Estimates for ideal, clean interfaces

ML-r²SCAN+rVV10 run on P63/mmc Ti2InN(0001) on P-31m Ta2N(0001) finished: W_sep = 6.43 J/m2
ML-r²SCAN+rVV10 run on cubic LiZn (100)/β-Co (111) stack finished: W_sep = 2.58 J/m2